Estimated by a model fitted to DFT

## monoclinic HfO2 [P21/c], I on O's site next to Nb on Hf's site
ML-estimated DFT-HSE06 results
remark: shallow levels aren't counted
(0/2-) transition level above the valence band: 5.21 eV

## θ-alumina, Taᵢ migration, q = +2
estimated DFT-HSE06 results
migration barrier: 1.35 eV

## 4H-silicon carbide, phosphorus–lithium complex (P_Si–Liᵢ)
ML-predicted DFT-HSE06 results
association energy (P_Si[+] + Liᵢ[-] → (P_Si–Liᵢ)[0], positive = bound): 0.97 eV